Estimates, from a fitted model

For each compound: ML-estimated lattice constant [nm]; ML-estimated thermal conductivity k [W/(cm K)]
Cr4 Mn3 O12 Se1 Si3 (P-43n, No. 218) 0.85 0.0264
Na0.94Ti0.66Ni0.34O2 (R-3m, No. 166) 0.387 0.0279
DyIn3Cl12 (P3112) 0.92 0.0079
Hf1 In1 P2 (Fm-3m, No. 225) 0.418 0.146
Al3 H12 La1 (Fm-3c, No. 226) 0.74 0.0459
BaFe2Sb0.99P1.01 (I4/mmm) 0.406 0.0269
Gd2 I2 Sc1 (I4/mmm, No. 139) 0.416 0.0135
BCo3CrNd (P6/mmm) 0.563 0.067